Estimated by a model fitted to DFT

Calculations on ZnAl₂Te₄(100) with a ZnRh₂O₄(100) overlayer with surrogate r²SCAN+rVV10 yield a work of separation W_sep of 1.68 J/m^2.
Calculations on Au(001)/β-silicon nitride-structured Si₃N₄(0001) with surrogate r²SCAN+rVV10 (remark: this method failed its lab check) yield a work of separation W_sep of 1.08 J/m^2.
Calculations on YVO₄(100) with a ThS₂(001) overlayer with surrogate r²SCAN+rVV10 yield a work of separation W_sep of 0.69 J/m^2.
With surrogate r²SCAN+rVV10, we obtain for RuAl(110) on PtSi(210) (MnP structure) (remark: this method has passed no lab check, and failed one on pairs that react) a work of separation W_sep of 3.11 J/m^2.
Calculations on Cs₂HgO₂(110) with a Cd(10-10) overlayer with surrogate r²SCAN+rVV10 (remark: this method failed a lab check: work of separation) yield a work of separation W_sep of 0.54 J/m^2.
With surrogate r²SCAN+rVV10, we obtain for I4/mmm TiGa3(112) on Pm-3m TmAu(110) a work of separation W_sep of 2.42 J/m^2.
With surrogate r²SCAN+rVV10, we obtain for Pd₂B(101) with an Ir₃Si(110) overlayer a work of separation W_sep of 4.47 J/m^2.
With surrogate r²SCAN+rVV10, we obtain for NbTe₂(10-1) with a ZrSi₂(001) overlayer a work of separation W_sep of 1.16 J/m^2.